Machine-learning estimates, not calculations

- δ-NbN(100) with an orthorhombic Ir₃Si₄(100) overlayer: surrogate r2SCAN+rVV10 ideal work of separation (W_sep) 2.4 J/m^2
- Fm-3m Pd(100) on Fd-3m YIr2(111): surrogate r2SCAN+rVV10 ideal work of separation (W_sep) 4.2 J/m^2
- trigonal SrZn₂P₂(0001) with a monoclinic Nb₂Se₃(10-1) overlayer: surrogate r2SCAN+rVV10 (remark: this method failed a lab check: work of separation) ideal work of separation (W_sep) 0.5 J/m^2
- I4/mmm Hf3Te2(001) on F-43m BAs(110): surrogate r2SCAN+rVV10 (remark: this method failed a lab check: work of separation) ideal work of separation (W_sep) 0.3 J/m^2